Machine-learning estimates, not calculations

FeB-type TiB(210)/body-centered cubic Li(110) was studied in ML-r2SCAN+rVV10, where its work of separation equals 1.85 J/m^2.